# Estimates from a network trained on simulations for possibly hypothetical materials

Q: What does ML-r²SCAN give for NdIr2Ge2 (space group P4/nmm)?
A: The formation energy is -0.84 eV/atom.